Estimated by a model fitted to DFT

Task: estimate the ML-predicted r2SCAN+rVV10 result for an osmium(0001) coating on Mo-terminated A15-structured trimolybdenum silicide (001) (remark: this method has passed no lab check, and failed one on pairs that react).
Answer: ideal work of separation (W_sep) 4.39 J m⁻²